Estimates, from a fitted model

# ML-estimated refractive index; ML-estimated linear expansion coefficient [10⁻⁶/K]; ML-estimated volume modulus [gigapascals]; ML-estimated highest phonon frequency [cm⁻¹]; ML-estimated fundamental band gap [eV]
Sr0.8Ba0.2Cl2O7H2 1.57, 34.8, 30.7, 1820, 7.66
Pt3AgRb6BrCl18 1.90, 38.0, 16.1, 346, 1.73
Bi2MnTeO7 2.27, 9.8, 105, 702, 1.99
RbBrO4 (rubidium perbromate) 1.56, 52.6, 17.0, 903, 4.67
TiMg2H2O5 1.88, 11.1, 93, 2303, 4.11
Ga2Cu3Ge3S12 2.61, 9.6, 53, 415, 2.16
Mg3In4Se9 2.62, 11.2, 37.7, 326, 2.07
SrHPO4 (strontium hydrogen phosphate) (P-1, #2) 1.61, 16.7, 63, 2071, 7.55
PbAlCrO5H 2.12, 11.8, 65, 1867, 2.46
RbCd0.97Mn0.03Cl3 (Pnma, #62) 1.70, 26.4, 25.3, 255, 4.78
Ag2GeF6 (silver hexafluorogermanate) 1.50, 20.4, 42.1, 635, 4.59
WRh2O6 2.96, 6.0, 239, 806, 1.11
Br2C4Cd2FeO4 1.79, 11.1, 25.6, 1738, 3.37
K5SrZn2As3O13 1.65, 19.0, 49.1, 888, 4.62
CdGeN2 (cadmium germanium nitride) 2.42, 4.7, 164, 809, 2.24
Cr4TbNaO8 2.19, 9.2, 182, 726, 2.66